ML estimates for real and hypothetical materials (not first-principles results).

| Crystal | Space group | System | Method | Remark | Result |
|---|---|---|---|---|---|
| Ag2CdSnSe3S | Cm | interstitial Na | an ML model of the study of a defect (r2SCAN+rVV10, against HSE06's band edges) | further charges may be stable | defect formation enthalpy at mid-gap EF under the growth conditions most favourable to the defect 0.76 eV |
| Si₂ON₂ | Cmc2₁ | P_Si | an ML model of the study of a defect (r2SCAN, against HSE06's band edges) | further charges may be stable | defect formation enthalpy at mid-gap EF under the growth conditions most favourable to the defect 1.37 eV |
| ZnSiO₂(OH)₂ | Pc | Co_O, in the growth environment that most promotes this defect | ML-r2SCAN+rVV10 with HSE06 band edges | further charges may be stable | formation energy ΔEf with the Fermi level at the center of the bandgap 3.59 eV |
| SiO₂ | Ibam | Mg_Si | an ML model of the study of a defect (r2SCAN, against HSE06's band edges) | further charges may be stable | defect formation enthalpy at mid-gap EF under the growth conditions most favourable to the defect 2.85 eV |
| PrErBi₆Se₁₂ | P2₁/m | V_Se, in the growth environment that most promotes this defect | ML-r2SCAN+rVV10 with HSE06 band edges | further charges may be stable | formation energy ΔEf with the Fermi level at the center of the bandgap 0.71 eV |
| BaGeSiS₄ | P2₁/m | Y_Ba, in the growth environment that most promotes this defect | ML-r2SCAN+rVV10 with HSE06 band edges | further charges may be stable | formation energy ΔEf with the Fermi level at the center of the bandgap 1.28 eV |
| Ca₂MgSn₃Se₆ | P3̄m1 | Clᵢ | an ML model of the study of a defect (r2SCAN, against HSE06's band edges) | further charges may be stable | defect formation enthalpy at mid-gap EF under the growth conditions most favourable to the defect 1.74 eV |
| In₂Mo₃O₁₂ | Pmma | C_O, in the growth environment that most promotes this defect | ML-r2SCAN with HSE06 band edges | further charges may be stable | formation energy ΔEf with the Fermi level at the center of the bandgap 5.18 eV |
| Mg₃Al₂N₄ | C2/c | Hᵢ | an ML model of the study of a defect (r2SCAN, against HSE06's band edges) | further charges may be stable | defect formation enthalpy at mid-gap EF under the growth conditions most favourable to the defect 1.10 eV |
| CsRb₇Au₈ | R3̄m | Au_Cs, in the growth environment that most promotes this defect | ML-r2SCAN+rVV10 with HSE06 band edges | further charges may be stable | formation energy ΔEf with the Fermi level at the center of the bandgap 0.91 eV |
| Mg₅CdO₆ | C2/m | Cl_O, in the growth environment that most promotes this defect | ML-r2SCAN with HSE06 band edges | further charges may be stable | formation energy ΔEf with the Fermi level at the center of the bandgap 3.00 eV |
| La₅O₂NS₄ | C2/m | S_O, in the growth environment that most promotes this defect | ML-r2SCAN with HSE06 band edges | further charges may be stable | formation energy ΔEf with the Fermi level at the center of the bandgap 1.66 eV |